Rough figures, taken from calculations and perturbed at random

At the approximate HSE06 level, interstitial N beside S substituting for N in wurtzite AlN shows a binding energy when E_F lies at mid-gap of 0.87 eV.

At the approximate HSE06 level, the first-neighbour pair formed by Zr occupying one Sc site and the Si-on-Sc substitution in bixbyite Sc2O3 shows a binding energy with pair and constituents neutral of 0.95 eV.